Estimates for ideal, clean interfaces

Within surrogate r2SCAN+rVV10, PbWO4 (001) with a TiN (001) overlayer (remark: this method failed a lab check: a work of adhesion's change between two substrates) is found to have a reversible work per unit area to separate the interface into two free surfaces of 1.2 J m-2.
Pbam Bi2Al4O9(001) on I-42m Cu2CdSnS4(001) was studied in surrogate r2SCAN+rVV10, where its work per unit area to separate the interface into two free surfaces equals 0.4 J m-2.